Surrogate-model predictions for possibly hypothetical materials (not calculations)

orthorhombic intermetallic FeAg₂Al [No. 63], (001) facet / ML-r2SCAN meta-GGA / specific surface energy: 1.13 J/m^2